Approximate values from a learned model for materials that may not exist (not calculations).

Calculations on TaWO5 in P-1, No. 2 with ML-DFT (r2SCAN) yield a modulus of rigidity (G) of 86 GPa.
Calculations on the (120) surface of Cd16Ag5Sn4Pt in Cmmm with ML-DFT (r2SCAN) yield an electron work function of 4.10 eV.
With ML-r2SCAN+rVV10, we obtain for the (130) surface of La4AsP2O in Cmcm a surface energy σ of 0.82 J m⁻².
Calculations on the (021) surface of AuFe2 in Pbca with ML-DFT (r2SCAN) yield an electron work function of 4.52 eV.
With ML-r2SCAN+rVV10, we obtain for monoclinic HfS3 (001) covered by cubic BaF2 (111) (remark: this method failed a lab check) a work of separation of 0.27 J m⁻².
Calculations on RbMg4Bi2As in P4/mmm, No. 123 with ML-DD-r2SCANH with spin-orbit coupling yield an estimated bandgap of 1.13 eV.
With ML-r2SCAN+rVV10, we obtain for amorphous Y83Zr17 oxide (remark: a learned potential made the glass) a formation energy per atom (E_form) of -3.77 eV atom⁻¹.
With ML-r2SCAN+rVV10 with HSE06 band edges, we obtain for phosphorene monolayer contacted by Nb2CS2 (remark: this method failed a lab check) an electron injection barrier of 1.31 eV.